{"compound": "CoSi(110) with a Fe(110) overlayer", "method": "ML-r²SCAN+rVV10", "remark": "this method failed a lab check", "work of separation [J/m²]": 4.0}
{"compound": "K2Mg2Ge2O7", "space_group": "P-31m", "method": "ML-DFT-r2SCAN", "estimated band gap [eV]": 4.5}
{"compound": "Li7Pd2Ga2", "space_group": "C2/m", "system": "(010) surface", "method": "ML-DFT-r2SCAN", "surface energy [J/m2]": 0.8}
{"compound": "YGe3(010) contact to CaH2(011)", "method": "ML-r²SCAN+rVV10 with HSE06 band edges", "remark": "this method failed a lab check", "electron barrier [eV]": 0.9}
{"compound": "MgIn4P4S", "space_group": "R3m", "system": "P_S", "method": "ML-DD-RSH-CAM", "remark": "further charges may be stable", "transition level above valence band (0/-1) [eV]": 0.1}
{"compound": "Ra3Pd20O40", "space_group": "Cm", "method": "ML-DFT-r2SCAN", "formation energy [eV/atom]": -0.8}
{"compound": "ZrTi3Sn2Se4", "space_group": "R-3m", "method": "ML-r²SCAN+rVV10", "plasma frequency [eV]": 3.4}
{"compound": "ScBeNb2AlMo2O15", "space_group": "Pnma", "method": "ML-DFT-r2SCAN", "bulk modulus [GPa]": 103}